Nb3Sn on O-terminated diamond(111) / ML-r2SCAN with HSE06 band edges (remark: this method failed a lab check) / barrier height Φ_Bn: 3.86 eV
TaCr2/Ge(110) contact / ML-r2SCAN with HSE06 band edges (remark: this method failed a lab check) / barrier height Φ_Bn: 0.55 eV
HfIr3/ZnO(0001) contact / ML-r2SCAN with HSE06 band edges (remark: this method failed a lab check) / barrier height Φ_Bn: -0.71 eV
La2Sn5/O-terminated diamond(100) contact / ML-r2SCAN with HSE06 band edges (remark: this method failed a lab check) / barrier height Φ_Bn: 4.00 eV
Cr3Si/H-terminated diamond(100) contact / ML-r2SCAN with HSE06 band edges (remark: this method failed a lab check) / barrier height Φ_Bn: 4.91 eV
Mo3P on Ge(110) / ML-r2SCAN with HSE06 band edges (remark: this method failed a lab check) / barrier height Φ_Bn: 0.59 eV
Ir2Si on β-Ga2O3(001) / ML-r2SCAN with HSE06 band edges (remark: this method failed a lab check) / barrier height Φ_Bn: 0.51 eV
VNi2Ga/3C-SiC(100) contact / ML-r2SCAN with HSE06 band edges (remark: this method failed a lab check) / barrier height Φ_Bn: 0.54 eV
Pd2As/BeTe(001) contact / ML-r2SCAN with HSE06 band edges (remark: this method failed a lab check) / barrier height Φ_Bn: 2.01 eV
Ba on CdZnTe2(001) / ML-r2SCAN with HSE06 band edges (remark: this method failed a lab check) / barrier height Φ_Bn: 0.01 eV
Er5Si3 on ZnO(0001) / ML-r2SCAN with HSE06 band edges (remark: this method failed a lab check; 4f levels left out) / barrier height Φ_Bn: -0.43 eV
LaRu2/F-terminated diamond(100) contact / ML-r2SCAN with HSE06 band edges (remark: this method failed a lab check) / barrier height Φ_Bn: 0.33 eV
MgCu2/SiGe(100) contact / ML-r2SCAN with HSE06 band edges (remark: this method failed a lab check) / barrier height Φ_Bn: 0.53 eV
YB12 on In2AsP(110) / ML-r2SCAN with HSE06 band edges (remark: this method failed a lab check) / barrier height Φ_Bn: -0.24 eV
Au2Ga/Si(100) contact, with segregated Zr / ML-r2SCAN with HSE06 band edges (remark: this method failed a lab check) / barrier height Φ_Bn: 0.45 eV
Nb4N5/Ge(100) contact / ML-r2SCAN with HSE06 band edges (remark: this method failed a lab check) / barrier height Φ_Bn: 0.73 eV